ML-r²SCAN predicts that orthorhombic Hf$_{4}$Ni$_{3}$Ir (space group Pmm2, No. 25) has a reflectance (λ = 450 nm) of 48.9 %.
ML-r²SCAN predicts that rhombohedral In$_{8}$As$_{3}$NSe$_{4}$ (space group R-3m, No. 166) has a reflectance (λ = 450 nm) of 45.4 %.
ML-r²SCAN gives Ba2Ca6ZnAl (space group R-3m) a reflectance (λ = 450 nm) of 51.9 %.
ML-r²SCAN predicts that orthorhombic Co$_{5}$Ir (space group Cmmm, No. 65) has a reflectance (λ = 450 nm) of 60.2 %.
ML-r²SCAN gives intermetallic NdSn2In2 (space group I4/mmm) a reflectance (λ = 450 nm) of 67.6 %.
ML-r²SCAN gives Sm3Rh2IrSn3 (space group P-62m) a reflectance (λ = 450 nm) of 50.0 %.
ML-r²SCAN gives MgPt2Co2 (space group C2/m) a reflectance (λ = 450 nm) of 57.6 %.
ML-r²SCAN gives Cu3In (space group Pm-3m) a reflectance (λ = 450 nm) of 55.6 %.
ML-r²SCAN predicts that In7Re2Ni7W12C7 (space group P3m1) has a reflectance (λ = 450 nm) of 50.2 %.
ML-r²SCAN gives cubic Ho$_{3}$InAs (space group Pm-3m, No. 221) a reflectance (λ = 450 nm) of 46.7 %.
ML-r²SCAN gives Ta15Mo16Pt5 (space group P-3m1) a reflectance (λ = 450 nm) of 57.2 %.
ML-r²SCAN gives orthorhombic Ti$_{2}$BiZn (space group Immm, No. 71) a reflectance (λ = 450 nm) of 49.3 %.
ML-r²SCAN gives triclinic DyY$_{6}$As$_{3}$PS$_{4}$ (space group P-1, No. 2) a reflectance (λ = 450 nm) of 28.8 %.
ML-r²SCAN predicts that La3Sc2Ga4 (space group P4/mmm) has a reflectance (λ = 450 nm) of 54.9 %.
ML-r²SCAN gives tetragonal CaMnCoGe$_{2}$ (space group I-4m2, No. 119) a reflectance (λ = 450 nm) of 44.2 %.
ML-r²SCAN gives trigonal MnCo$_{6}$Ir$_{2}$ (space group P-31m, No. 162) a reflectance (λ = 450 nm) of 59.6 %.
ML-r²SCAN predicts that tetragonal TiNbTa (space group P4/nmm, No. 129) has a reflectance (λ = 450 nm) of 47.8 %.
ML-r²SCAN gives tetragonal La$_{2}$Ni$_{3}$PdSi$_{4}$ (space group P-4m2, No. 115) a reflectance (λ = 450 nm) of 42.4 %.
ML-r²SCAN+rVV10 gives hexagonal Y$_{2}$NiSnSe$_{6}$ (space group P-6m2, No. 187) a reflectance (λ = 450 nm) of 30.7 %.
ML-r²SCAN predicts that trigonal Ni$_{5}$Ru$_{2}$RhW$_{2}$ (space group P3m1, No. 156) has a reflectance (λ = 450 nm) of 64.3 %.
ML-r²SCAN gives orthorhombic TbAlAu (space group Pnma, No. 62) a reflectance (λ = 450 nm) of 43.4 %.
ML-r²SCAN predicts that monoclinic Mg$_{7}$Zn$_{4}$Ag$_{2}$Ru$_{2}$ (space group C2, No. 5) has a reflectance (λ = 450 nm) of 58.3 %.
ML-r²SCAN gives tetragonal Ta$_{12}$NbRu$_{3}$ (space group P4/mmm, No. 123) a reflectance (λ = 450 nm) of 57.1 %.
ML-r²SCAN gives cubic Pt$_{3}$Te (space group Pm-3n, No. 223) a reflectance (λ = 450 nm) of 58.0 %.